Estimates, from a fitted model

# ML-estimated formation enthalpy [eV/atom]; ML-estimated average atomic volume [Å³ per atom]
I41/a NaReS4 -0.57, 23.0
Sr5As4 -1.2, 29.6
Sm3GaSb3P -1.1, 26.6
PrFe2 -0.01, 17.70
Li6Hf3Nb2O14 -3.1, 10.86
Te0.91Se0.09 -0.02, 32.8
Al0.45ZrS2.55 -1.7, 20.9
Pbam Sr3Tl2S6 -1.4, 26.1
Sb2HgF12 -2.2, 14.72
Cd2As3H3O8 -1.3, 12.98
Br6Na3Tb -2.0, 30.6
Rb4Ti2ZnCl14 -2.0, 27.2
elpasolite Cs2NaBiBr6 -1.5, 37.1
HgCSN 0.26, 20.3
Ba2Mg17 -0.06, 27.0
P2N -0.04, 14.97
La4Te3N2 -1.8, 28.4
Cu2PtO4 -0.71, 11.21
C3Rh7 0.01, 11.67
Na2Tl3VBr2O8 -1.4, 17.24
CuSb3 0.00, 27.7
W16Se7 -0.14, 17.52
I41/a CsGaH4 -0.25, 19.45
Li2Tl3F9 -2.2, 13.90